Estimates, from a fitted model

Columns: ML-estimated fundamental gap [electron-volts]; ML-estimated heat of formation [eV per atom]; ML-estimated thermal conductivity [W/(cm K)]
ScCuSr0.021Ca0.009O2 = 3.9, -2.7, 0.054
Gd2MoS6 = 1.6, -1.5, 0.019
Cs2Li2TiS4 = 3.1, -1.6, 0.011
La3Mo0.1W0.9Cl3O6 = 3.7, -3.1, 0.016
O0.7S0.3 = 4.1, -1.2, 0.027
Cu0.08PAg0.92S3 = 2.1, -0.29, 0.0078
CuAl0.19Ga0.81Te2 = 1.4, -0.38, 0.041
Mg7CaIr2O12 = 1.2, -2.5, 0.038
Cu1.92Zn0.98Ge0.18Si0.85Se3.98S0.02 = 1.9, -0.50, 0.018
Dy15Cr3Ga2S30 = 1.7, -2.0, 0.011
Mg(FO3)2·2H2O = 3.8, -0.9, 0.021
ordered Rb1.5K0.5WO4 = 5.5, -2.3, 0.012
Li2HgGeO4 = 3.2, -1.8, 0.033
Sr2BiI7 = 2.3, -1.3, 0.0037
CuLuInS4 = 1.6, -1.2, 0.019
SmCuMo1.8Ta0.2O8 = 2.0, -2.3, 0.019
FeSnSbS6 = 1.1, -0.39, 0.023
Br0.83CsI2.17Pb = 1.9, -1.2, 0.0023
Yb0.9In0.1F3 = 5.0, -4.1, 0.021
BiCuOS0.4Se0.6 = 0.9, -0.75, 0.008
Rb4La6Se5O14 = 3.6, -2.5, 0.017
BrI4InRb2 = 2.5, -1.2, 0.0039
RbSr2ScTa2O9 = 4.3, -3.3, 0.016
HCu3TiO4 = 2.1, -1.5, 0.014